A fitted model's guesses for possibly hypothetical materials (not first-principles results):

monoclinic bismuth nickel manganese oxide (Bi2NiMnO6) [C2/c], (111)-oriented surface | ML-r2SCAN+U | tensile surface stress τ averaged over in-plane directions: 1.18 N/m
monoclinic cesium sodium silver antimonide (CsNaAgSb) [P21/m] | ML-HSE06 hybrid DFT | estimated smallest direct gap including spin–orbit coupling (SOC): 1.34 eV
monoclinic bismuth tin telluride (BiSnTe3) [P21/m] | ML-r2SCAN+rVV10 | Debye temperature θD: 128 K
tetragonal cesium beryllium fluoride (CsBeF3) [I4mm] | ML-r2SCAN shifted to the HSE06 gap | Δn at 589 nm: 0.0041
monoclinic rhodium platinum boride (Rh3PtB2) [Pm] | ML-r2SCAN meta-GGA | mean atomic volume: 12.0 Å^3/atom
cubic SrF2(111)/cubic MgAl2O4(100) | ML-r2SCAN+rVV10 with HSE06 band edges | conduction-band offset (SrF2 minus MgAl2O4): -0.18 eV
Sc4Pd2AuP [R-3m] | ML-r2SCAN meta-GGA | ρλ product along the least favorable axis: 15.7 ×10⁻¹⁶ Ω m²
Ge2PtSe2S [P63/m] | ML-r2SCAN+rVV10 | elastic tensor component C44: 18.9 GPa